Values estimated by a neural network (not simulated directly).

Formula  Space group  Method  Remark  Result
NaH2SeI  Pmma  ML-r2SCAN+rVV10  -  conduction-band effective mass 0.38 m₀
O8 Sr6 Zr1  Fm3̄m, #225  ML-DFT-r2SCAN  -  hole effective mass 2.72 m₀
glassy Si₀.₆₂B₀.₂₉Al₀.₀₉O₀.₈₆₈N₀.₆₂₈  -  ML-r2SCAN with HSE06's shift  a learned potential made the glass; this method failed a lab check  predicted Eg (Tauc) 5.27 eV
glassy 87TeO₂–8.5La₂O₃–4.5Al₂O₃ (mol%)  -  ML-r2SCAN+rVV10  a learned potential made the glass  ρ 5.47 g/cc
NaTaO3/Ba0.5Sr0.5TiO3 on SrHf0.5Sn0.5O3(001)  -  an ML model of a dielectric-dependent hybrid + SOC  this method failed a lab check  valence band offset of NaTaO₃ with respect to Ba₀.₅Sr₀.₅TiO₃ -0.35 eV
single-layer PtSe₂ contacted by Sb(011̄2)  -  ML-r2SCAN+rVV10 with HSE06 band edges  this method failed a lab check  Schottky barrier to the conduction band 0.59 eV
H1 Ru3 (101̄3)  P6₃22, #182  ML-DFT-r2SCAN  -  work function Φ 4.77 eV
Ba1 Bi4 Hf2 O12 Sr1  P1̄, #2  ML-DFT-r2SCAN  -  static dielectric constant 40.1